{"compound": "a-Se83In14Sn3", "method": "ML-r2SCAN with HSE06's shift", "remark": "a learned potential made the glass; this method failed a lab check", "predicted Tauc-plot optical bandgap [eV]": 1.23}
{"compound": "amorphous Y2O3-doped HfO2 (11.1 mol% Y2O3)", "method": "ML-r2SCAN with HSE06's shift", "remark": "a learned potential made the glass; this method failed a lab check", "predicted Tauc-plot optical bandgap [eV]": 5.50}